Learned estimates of DFT results for real and hypothetical materials (not calculations).

We ran ML-r2SCAN meta-GGA on Pd₆AgCuS₈ (space group P4₂/m) and found that its electron-phonon resistivity at 300 K is 82 μΩ cm.
We ran ML-r2SCAN meta-GGA on Ni₄Y₁₃La₆Ca₄ (space group F4̄3m) and found that its electron-phonon resistivity at 300 K is 269 μΩ cm.
We ran ML-r2SCAN meta-GGA on SrLaPt2 (space group P21/m) and found that its electron-phonon resistivity at 300 K is 21 μΩ cm.
We ran ML-r2SCAN meta-GGA on PdMn5Ag6 (space group P-3m1) and found that its electron-phonon resistivity at 300 K is 13 μΩ cm.
When SmPt2Zn3 (space group P6/mmm) is calculated with ML-r2SCAN meta-GGA, the electron-phonon resistivity at 300 K is 21 μΩ cm.
We ran ML-r2SCAN meta-GGA on IrTe₂ (space group C2/m) and found that its electron-phonon resistivity at 300 K is 32 μΩ cm.
We ran ML-r2SCAN meta-GGA on Ta5TiCo2CuC3 (space group P4mm) and found that its electron-phonon resistivity at 300 K is 44 μΩ cm.
When Al₈Fe₅ (space group I4/m) is calculated with ML-r2SCAN meta-GGA, the electron-phonon resistivity at 300 K is 63 μΩ cm.
When GaRhSc (space group Pnma) is calculated with ML-r2SCAN meta-GGA, the electron-phonon resistivity at 300 K is 47 μΩ cm.
We ran ML-r2SCAN meta-GGA on Gd2Al4Zn3Ni6 (space group Pmmm) and found that its electron-phonon resistivity at 300 K is 23 μΩ cm.
We ran ML-PBEsol + SOC on PaHf₈Ge₂As₂P (space group P1) and found that its electron-phonon resistivity at 300 K is 73 μΩ cm.
When In₆SrBa₄ (space group P6̄m2) is calculated with ML-r2SCAN meta-GGA, the electron-phonon resistivity at 300 K is 109 μΩ cm.